Surrogate-model predictions for real and hypothetical materials:

## CaMg2Al2Te3Se3 (space group P2_1, no. 4)
ML-r2SCAN+rVV10 and r2SCAN results
max. polar LO freq.: 390 1/cm